Q: What does ML-r2SCAN+rVV10 give for amorphous Nb51Ti49 oxide (remark: a learned potential made the glass)?
A: The mean bond length is 1.950 angstrom.

Q: What does ML-r2SCAN+rVV10 give for amorphous Cr75Lu25 oxynitride with 25% N (remark: a learned potential made the glass)?
A: The mean bond length is 2.037 angstrom.